Note: every value here is a machine-learned estimate of the named method's result; none was calculated or measured. Some random noise has been added.

Surrogate r2SCAN predicts the segregation energy (negative when the best interface site is more stable than a site inside the semiconductor) for the YAu (relaxed from COD 1510318)/Si(110) interface with an extra Zr atom between lattice sites (remark: an idealized interface) to be about -1.5 eV.
For reference, the surrogate r2SCAN segregation energy (minimum dopant energy over interface sites minus its energy within the semiconductor) for a substitutional Ga atom at the interface of Si(111) with an overlayer of Hf5Ge3 (remark: an idealized interface) is -1.00 eV.
The segregation energy (energy change on moving the dopant from inside the semiconductor to its most stable interface site) obtained with surrogate r2SCAN for the Cu_i defect at the interface of SiGe(001) with an overlayer of Gd3Si5 (remark: an idealized interface) is -2.5 eV.
If surrogate r2SCAN is used for the BeCu/SiGe(001) heterointerface hosting an interstitial Nb atom (remark: an idealized interface), the resulting best-site segregation energy (interface minus semiconductor interior) is -2.2 eV.
Q: What is the surrogate r2SCAN interface segregation energy (referenced to the dopant inside the semiconductor, negative if the best interface site attracts it) for Sn on the Si sublattice at the buried interface of PtGe-covered Si(111) (remark: an idealized interface)? A: -0.5 eV.
For amorphous Hf2La2O7 on Si(001) with an extra Zn atom between lattice sites at the interface (remark: an idealized interface; a learned potential made the glass), the best-site segregation energy (interface minus semiconductor interior) at the surrogate r2SCAN level of theory is about -1.5 eV.
The entry for the F_i defect at an interface site in the HfGe/Ge(110) stack (remark: an idealized interface) records the surrogate r2SCAN dopant segregation energy (positive if the dopant prefers the semiconductor interior to every interface site) as -1.6 eV.
What does surrogate r2SCAN give for the segregation energy per atom (most stable interface position minus a position inside the semiconductor) of the C_i defect at the interface of RhGa on Si(111) (remark: an idealized interface)? about -1.6 eV.
The surrogate r2SCAN number for the bulk-to-interface transfer energy (dopant energy at the best interface site minus that in the semiconductor) of one N atom in an interstitial position in the interfacial region of amorphous AlO1.29N0.14/Si(001) (remark: an idealized interface; a learned potential made the glass) is -1.5 eV.
